| Formula | Space group | Case | Method | Remark | Result |
|---|---|---|---|---|---|
| tetragonal Sc<sub>2</sub>BC<sub>2</sub>(110) slab | #139 | - | an ML model of the study of adsorption in HSE06+D4 (starting from r2SCAN's structures) | - | adsorption energy of CO by HSE06+D4 -1.7 eV |
| tetragonal Pt<sub>4</sub>Au<sub>4</sub>Ge | #139 | - | ML-r2SCAN meta-GGA | - | plasma frequency 5.7 eV |
| tetragonal TaTiS | #129 | - | ML-r2SCAN meta-GGA | - | estimated band gap 0.0 eV |
| orthorhombic ordered MnAs<sub>0.5</sub>P<sub>0.5</sub>(111) slab | #63 | - | ML-r2SCAN meta-GGA | - | work function 4.6 eV |
| trigonal CsNaPbCl<sub>6</sub> | #149 | - | ML-r2SCAN meta-GGA | - | hole mass 17 m_e |
| SnO (001) on top of Si<sub>2</sub>CN<sub>4</sub> (100) | - | - | ML-r2SCAN+rVV10 | this method failed a lab check | work of separation 0.5 J/m² |
| orthorhombic CaPd<sub>3</sub>Pt<sub>2</sub> | #65 | - | ML-HSE06 hybrid DFT | - | estimated band gap 0.0 eV |
| KBiS<sub>2</sub> (11-20) on top of TiSi (001) | - | - | ML-r2SCAN+rVV10 | this method failed a lab check | work of separation 1.3 J/m² |
| trigonal Sc<sub>4</sub>CuV<sub>3</sub> | #144 | - | ML-r2SCAN meta-GGA | - | formation energy 0.0 eV per atom |
| orthorhombic Sc<sub>3</sub>WO<sub>6</sub> | #73 | Cu interstitial | an ML model of the study of a defect (r2SCAN, against HSE06's band edges) | further charges may be stable | defect's formation energy in mid-gap, under the growth that favours it 2.7 eV |
| tetragonal CaK<sub>4</sub>Te<sub>3</sub> | #140 | - | ML-HSE06 hybrid DFT | - | formation energy -1.3 eV per atom |
| CrN (100)/CuGaS<sub>2</sub> (101) interface, lattice match 2 | - | - | ML-r2SCAN+rVV10 with HSE06 band edges | - | valence offset (film less substrate) 0.2 eV |
| a-Si<sub>13</sub>As<sub>44</sub>Sb<sub>10</sub>S<sub>33</sub> (at.%) | - | - | ML-r2SCAN+D3 | a learned potential made the glass | formation energy -0.2 eV/atom |
| BaSe (100) on top of ilmenite-type CaSnO<sub>3</sub> (0001) | - | - | ML-r2SCAN+rVV10 | this method failed a lab check | work of separation 0.6 J/m² |
| monoclinic BaZnSi<sub>2</sub>O<sub>6</sub>(110) slab | #15 | from the bulk band edges | ML-r2SCAN meta-GGA | - | ionization potential 7.3 eV |
| rhombohedral Mg<sub>2</sub>AlZn<sub>4</sub>GaSe<sub>8</sub> | #166 | - | ML-HSE06 hybrid DFT | - | estimated band gap 1.3 eV |